ML-r²SCAN+rVV10 gives TaRuTe$_4$ in bilayer form (remark: this method failed a lab check) a work of separation of 0.365 J/m^2.
ML-r²SCAN+rVV10 gives Mn$_3$Se$_4$ in bilayer form (remark: this method failed a lab check) a work of separation of 0.458 J/m^2.
ML-r²SCAN+rVV10 gives bilayer NbReTe4 (remark: this method failed a lab check) a work of separation of 0.347 J/m^2.
ML-r²SCAN+rVV10 gives HfZrSe$_4$ in bilayer form (remark: this method failed a lab check) a work of separation of 0.285 J/m^2.
ML-r²SCAN+rVV10 predicts that CdSeO$_3$(H$_2$O) in bilayer form (remark: this method failed a lab check) has a work of separation of 0.256 J/m^2.
ML-r²SCAN+rVV10 predicts that LuCl$_3$ in bilayer form (remark: this method failed a lab check) has a work of separation of 0.169 J/m^2.
ML-r²SCAN+rVV10 predicts that WO$_2$ in bilayer form (remark: this method failed a lab check) has a work of separation of 0.432 J/m^2.
ML-r²SCAN+rVV10 gives MgCr$_2$Se$_4$ in bilayer form (remark: this method failed a lab check) a work of separation of 0.324 J/m^2.
ML-r²SCAN+rVV10 gives bilayer ThSe3 (remark: this method failed a lab check) a work of separation of 0.277 J/m^2.
ML-r²SCAN+rVV10 predicts that AlTe in bilayer form (remark: this method failed a lab check) has a work of separation of 0.215 J/m^2.
ML-r²SCAN+rVV10 gives the MgCl$_2$ bilayer (space group No. 164) (remark: this method failed a lab check) a work of separation of 0.168 J/m^2.
ML-r²SCAN+rVV10 gives bilayer LiSe (remark: this method failed a lab check) a work of separation of 0.289 J/m^2.
ML-r²SCAN+rVV10 gives Ag$_2$WS$_4$ in bilayer form (remark: this method failed a lab check) a work of separation of 0.232 J/m^2.
ML-r²SCAN+rVV10 predicts that Sr$_3$Si$_2$O$_5$(OH)$_4$ in bilayer form (remark: this method failed a lab check) has a work of separation of 0.436 J/m^2.
ML-r²SCAN+rVV10 gives TaTiSe$_5$ in bilayer form (remark: this method failed a lab check) a work of separation of 0.365 J/m^2.
ML-r²SCAN+rVV10 gives Bi$_3$I$_4$ in bilayer form (remark: this method failed a lab check) a work of separation of 0.221 J/m^2.